# Surrogate-model predictions for possibly hypothetical materials (not calculations)

Crystal, Space group, System, Method, Remark, Result
glassy In0.34Zn0.32Ga0.24W0.1O1.49, -, -, ML-r2SCAN, a learned potential made the glass, static dielectric constant ε_0 15
Al3CrTe6, "R3, no. 146", calculated at 300 K, ML-r2SCAN, -, lattice thermal conductivity κ_l in the absence of isotopic disorder 3 W/(m·K)
Sc2Ti5WN8, P21/m, (012) surface, ML-r2SCAN, -, work function φ 2.7 eV
(100)-oriented Ge2KRb3Rh4 surface, "P-42m, no. 111", -, ML-r2SCAN+rVV10, -, work function φ 2.2 eV
Al2LiN3Sr, "P6_3/mmc, no. 194", -, ML-r2SCAN, -, r2SCAN high-frequency relative permittivity 5.0
glassy Nb0.45Al0.3P0.25O2.2, -, -, ML-r2SCAN+rVV10, a learned potential made the glass, density ρ 3.4 g cm⁻³
amorphous Ge20Se53S27, -, -, ML-r2SCAN+rVV10, a learned potential made the glass, ΔE_f -0.1 eV per atom
C14H13N3O8, "P-1, no. 2", "H_C, growth conditions most conducive to defect formation", ML-r2SCAN with HSE06 band edges, further charges may be stable, defect formation energy with E_F halfway between the VBM and CBM 1.0 eV
Ba2CrO6Sn, "P4/mmm, no. 123", -, ML-r2SCAN+U, -, formation energy per atom -2.5 eV per atom
F3GeLi, "R-3, no. 148", -, ML-r2SCAN+rVV10, -, predicted energy band gap 4.5 eV
"InGaAs (In fraction 0.875)/Al0.6875Ga0.3125As0.5Sb0.5 heterojunction, strained to In0.9375Ga0.0625P (001)", -, -, ML-HSE06+SOC, this method failed a lab check, VBO (In0.875Ga0.125As − Al0.6875Ga0.3125As0.5Sb0.5) 0.0 eV
(011)-oriented Al2NiO10Si3 surface, "Amm2, no. 38", -, ML-r2SCAN, -, IP 6.9 eV
As2CsGaMg, "Pnma, no. 62", -, ML-HSE06+D3, -, predicted energy band gap 1.2 eV
(105)-oriented Ir4Ni3 surface, "I4/mmm, no. 139", -, ML-r2SCAN, -, work function φ 5.2 eV
AgAl3As2S2, "P-4m2, no. 115", "v_Al, growth conditions most conducive to defect formation", ML-r2SCAN with HSE06 band edges, further charges may be stable, defect formation energy with E_F halfway between the VBM and CBM 3.0 eV
Mg4MnSc2Zn, "C2/m, no. 12", -, ML-r2SCAN, -, G 29 GPa